In contrast, Zr1.4Ni2Sn1.6 (P42/mnm) has an ML-estimated shear modulus μ of 63 GPa.
ML-estimated hardness of IZnGe is 1.9 gigapascals at RT.
Hf₀.₉₉Nb₀.₀₁N₀.₈ datasheet
ML-estimated formation enthalpy (typ.): -1.8 eV atom⁻¹
Li₂Te₂CuO₈ shows an ML-estimated highest phonon frequency of around 100 meV.